Estimates, from a fitted model

Columns: ML-estimated Debye temperature Θ_D [kelvins]; ML-estimated bulk modulus [GPa]; ML-estimated enthalpy of formation [eV/atom]; ML-estimated total thermal conductivity [W/(cm K)]
Na<sub>2</sub>Sn<sub>2</sub>P<sub>3</sub>: 251 34 -0.37 0.017
Sn4P2.385N0.265: 242 50 -0.12 0.12
Tb(AgPt)2: 226 130 -0.55 0.46
ScIr<sub>6</sub>Ta<sub>4</sub>: 291 290 -0.65 0.11
Fe<sub>0.87</sub>V<sub>0.13</sub> [I-43m]: 442 150 -0.02 0.18
CaRhSb: 276 90 -0.9 0.14
CaMg<sub>1.72</sub>Zn<sub>0.28</sub>N<sub>2</sub>: 604 100 -1.0 0.045
Ir<sub>7</sub>Pt: 366 340 0.03 1.0
Nb0.7Hf0.3 [Im-3m]: 198 140 -0.06 0.19
Pd<sub>3</sub>Zn: 285 170 -0.36 0.56
Fe0.49Co0.51Sb2S4 [Pnma]: 250 40 -0.37 0.013
PdSi<sub>4</sub>Ru: 444 170 -0.41 0.16
Lu<sub>3</sub>Sb<sub>4</sub>N<sub>3</sub>: 210 70 -0.9 0.10
LaAu<sub>3</sub>Ge: 179 100 -0.62 0.21
Ca<sub>2</sub>TeO [P4/nmm]: 262 58 -2.5 0.040
Mo<sub>4</sub>Tb<sub>2</sub>Sn<sub>3</sub>C<sub>3</sub>: 299 140 -0.37 0.15
CTa<sub>0.93</sub>Ti<sub>0.07</sub>: 607 340 -0.75 0.40
Yb<sub>4</sub>Fe<sub>7</sub>Sb<sub>6</sub>: 234 78 -0.49 0.046
Pr<sub>0.98</sub>Sb<sub>0.81</sub>Te<sub>0.41</sub>S<sub>0.8</sub>: 248 67 -1.6 0.071
Ge<sub>3</sub>MoRh<sub>2</sub>: 360 170 -0.42 0.054
Al<sub>0.05</sub>B<sub>0.95</sub>: 1175 200 -0.07 0.39
AlV<sub>2</sub>B: 704 170 -0.52 0.40
VK<sub>3</sub>Se<sub>4</sub>: 159 18 -1.1 0.009
PrPtGa: 202 100 -1.0 0.09
BaFe<sub>2</sub>CoO<sub>5</sub>: 378 100 -2.0 0.032
Pb<sub>0.35</sub>Sn<sub>0.35</sub>In<sub>0.285</sub>Sb<sub>0.015</sub>Te: 172 36 -0.35 0.008
VCo3H6: 568 150 -0.03 0.18
ZrAsS [P4/nmm]: 388 110 -1.4 0.062
Sc<sub>4</sub>Te<sub>16</sub>Pd<sub>3</sub>: 180 37 -0.72 0.071
As<sub>0.86</sub>Ta<sub>0.14</sub>: 301 71 -0.20 0.070
CaSi<sub>1.8</sub>Ge<sub>1.2</sub>: 403 66 -0.33 0.15
FeTe9: 157 26 -0.04 0.010